## Ag3NbS4 (P-43m, no. 215), Al_Nb center
ML-DFT-HSE06 results
remark: further charges may be stable
ε(-/0) − E_v: 0.5 eV

## In0.5Ga0.5As0.75P0.25/AlSb0.5625P0.4375 interface (substrate: InP(001))
ML-HSE06 + spin-orbit coupling results
remark: this method failed a lab check
barrier height for holes going from In0.5Ga0.5As0.75P0.25 to AlP0.4375Sb0.5625: 0.0 eV

## Li3BiSe4 (Pmn2_1, no. 31), (110)-oriented surface, from the bulk band edges
ML-DFT-HSE06 results
ionisation energy: 6.2 eV

## Sr3HgTl (Cmcm, no. 63)
ML-r²SCAN+rVV10, from the Fermi surface results
mean intraband plasma frequency: 3.2 eV

## Ti8V3WCN15 (P-1, no. 2)
ML-DFT-r2SCAN results
estimated band-gap energy: 0.0 eV

## Sr2GaB10 (R3m, no. 160)
ML-DFT-r2SCAN results
estimated band-gap energy: 0.0 eV

## Mg5OSe3S (P2_1, no. 4)
ML-DFT-r2SCAN results
optical dielectric constant calculated with r2SCAN: 4.1

## Pd5Ca3 (C2/c), neutral Pd vacancy, Pd-rich
ML-DFT-r2SCAN results
formation enthalpy: 0.9 eV

## LaMnTaO5 (C2/c, no. 15)
ML-DFT-r2SCAN results
static dielectric constant ε_0: 29

## AlP(110) grown on Tl2PtCl6(100)
ML-r²SCAN+rVV10 results
remark: this method failed a lab check
work of separation: 0.3 J/m2

## YZnPO (P4/nmm, no. 129)
ML-DFT-r2SCAN results
isotropic average of the lattice thermal conductivity tensor at room temperature without isotopic disorder (phonon Boltzmann equation, r2SCAN meta-GGA): 8 W/mK

## Ba2AgC (P1)
ML-DFT-r2SCAN results
compression modulus: 20 GPa